Estimates, from a fitted model

For each compound: ML-estimated bandgap [electronvolts]; ML-estimated H_V [GPa]; ML-estimated bulk modulus [gigapascals]; ML-estimated atomic volume Ω [Å³]; ML-estimated static dielectric constant ε_s
Sr$_3$Zr$_3$P$_2$SeO$_{15}$: 4.5 6.5 100 13.8 13.6
BaCd$_{0.85}$Ca$_{0.15}$Se$_2$O$_6$: 4.6 2.62 40.3 16.5 9.1
La$_4$Si$_3$Se$_{2.4}$S$_{3.6}$O$_6$: 3.3 4.49 71 19.2 13.9
KEuSbSe4: 1.0 1.21 27.1 30 15.0
Ga10HgTe9S7: 1.8 2.59 36.5 27 11.2
Na3TbSe3: 2.5 1.23 32.3 26 10.8
SbCuOS: 1.5 2.36 69 16.3 52
Ho2MnSiO6: 4.3 9.0 162 11.6 14.0